Crystal & Symmetry & System & Method & Result \\
\hline
Sc-Zn-Ni-Ir compound Sc$_{3}$ZnNi$_{8}$Ir$_{3}$ & P4/mmm & (112) face & an ML model of the study of adsorption in HSE06+D4 (starting from r2SCAN's structures) & adsorption energy of H by HSE06+D4 -1.14 eV \\
calcium nickel oxide CaNiO$_{2}$ & Cmcm & (010) face & ML-RPBE & adsorption energy of H by RPBE -0.04 eV \\
Cs8CaSn2Se10 & P1 & (120) surface & ML-r2SCAN & adsorption energy of H2O by r2SCAN -0.76 eV \\
(0001)-oriented Mn$_{4}$GaGeC$_{2}$ surface & P$\bar{6}$m2 & - & an ML model of the study of adsorption in HSE06 (starting from r2SCAN's structures) & adsorption energy of H by HSE06 -0.91 eV \\
magnesium manganese zirconium sulfide MgMnZrS$_{4}$ & Imma & (110) face & an ML model of the study of adsorption in HSE06 (starting from r2SCAN+rVV10's structures) & adsorption energy of O by HSE06 1.04 eV \\
Mg-Cd compound Mg$_{7}$Cd & P$\bar{6}$m2 & (20$\bar{2}$3) face & an ML model of the study of adsorption in HSE06+D4 (starting from r2SCAN's structures) & adsorption energy of CO by HSE06+D4 -0.69 eV \\
strontium nickel arsenide SrNiAs & P4$_{2}$/mmc & (001) face & an ML model of the study of adsorption in HSE06+D4 (starting from r2SCAN's structures) & adsorption energy of OH by HSE06+D4 -1.32 eV \\
SAl4 & R-3m & (0001) surface & ML-r2SCAN & adsorption energy of H2O by r2SCAN -0.37 eV \\